# Estimates from a network trained on simulations for known or invented materials (not first-principles results)

1. Fr2B12H12 (111) surface (space group Fm-3): ML-DFT-r2SCAN surface energy 0.09 J/m2
2. Pa3O7F (100) surface (space group Cmmm): ML-DFT-r2SCAN surface energy 0.73 J/m2
3. Fe6RhPt (space group P4/mmm), (102) surface: ML-DFT-r2SCAN surface energy 2.37 J/m2
4. Y3Cu (001) surface (space group Immm): ML-DFT-r2SCAN surface energy 1.06 J/m2
5. Cr2SiAsSe2 (001) surface (space group Pmmm): ML-DFT-r2SCAN surface energy 0.29 J/m2
6. FeF3 (110) surface (space group Pm-3m): ML-r2SCAN+U surface energy 0.74 J/m2
7. Ru2RhPt (001) surface (space group Pmma): ML-DFT-r2SCAN surface energy 2.10 J/m2
8. Pb5Se2Br6 (201) surface (space group P-421c): ML-r2SCAN+rVV10 surface energy 0.31 J/m2